Machine-learning estimates, not calculations

Q: What does ML-r²SCAN+rVV10 give for NdS(100) (Fm-3m)/BP(100) (F-43m) (remark: this method failed a lab check: work of separation)?
A: The ideal work of separation is 1.82 J/m^2.

Q: What does ML-r²SCAN+rVV10 give for La4Ti3O12(0001) (R-3)/InSb(111)A (F-43m)?
A: The ideal work of separation is 0.8 J/m^2.

Task: estimate the ML-r²SCAN+rVV10 result for P63/mmc La(0001) on Pm-3n V3Si(111).
Answer: ideal work of separation 2.94 J/m^2

Task: estimate the ML-r²SCAN+rVV10 result for Pnnm Pd2B(010) on Pnnm InS(010) (remark: this method failed a lab check: work of separation).
Answer: ideal work of separation 1.72 J/m^2

Q: What does ML-r²SCAN+rVV10 give for P6/mmm BaAg5(11-21) on R-3m B6O(01-12) (remark: this method failed a lab check: work of separation)?
A: The ideal work of separation is 2.39 J/m^2.

Task: estimate the ML-r²SCAN+rVV10 result for Na(110) on SnO2-ended BaSnO3(001) (cubic perovskite structure) (remark: this method failed a lab check: a work of adhesion's change between two substrates).
Answer: ideal work of separation 1.83 J/m^2

Task: estimate the ML-r²SCAN+rVV10 result for K(110) on PbWO4(001) (scheelite structure) (remark: this method failed a lab check: a work of adhesion's change between two substrates).
Answer: ideal work of separation 0.85 J/m^2

Q: What does ML-r²SCAN+rVV10 give for Fm-3m TaN(100) on R-3m MoB2(10-14)?
A: The ideal work of separation is 3.22 J/m^2.

Q: What does ML-r²SCAN+rVV10 give for MnPd(101) (P4/mmm)/La2O2S(0001) (P-3m1) (remark: this method failed a lab check: work of separation)?
A: The ideal work of separation is 1.26 J/m^2.

Task: estimate the ML-r²SCAN+rVV10 result for ZrB2(0001) (P6/mmm)/Pt(110) (Fm-3m).
Answer: ideal work of separation 6.27 J/m^2

Task: estimate the ML-r²SCAN+rVV10 result for P213 PtAl(111) on P-3m1 ZrSe2(0001) (remark: this method failed a lab check: work of separation).
Answer: ideal work of separation 1.19 J/m^2

Q: What does ML-r²SCAN+rVV10 give for LaSn3(110) (Pm-3m)/TaIr3(110) (Pm-3m)?
A: The ideal work of separation is 3.66 J/m^2.

Task: estimate the ML-r²SCAN+rVV10 result for Sr3P2O8(01-12) (R-3m)/YN(100) (Fm-3m).
Answer: ideal work of separation 0.86 J/m^2

Task: estimate the ML-r²SCAN+rVV10 result for Pd3B(001) (Pnma)/Ba3SnO(100) (Pm-3m).
Answer: ideal work of separation 2.14 J/m^2

Task: estimate the ML-r²SCAN+rVV10 result for NbC(100) (Fm-3m)/Nb5B6(010) (Cmmm).
Answer: ideal work of separation 5.68 J/m^2

Task: estimate the ML-r²SCAN+rVV10 result for Pt(111) (Fm-3m)/Cs2ZrCl6(100) (Fm-3m) (remark: this method failed a lab check: work of separation).
Answer: ideal work of separation 0.32 J/m^2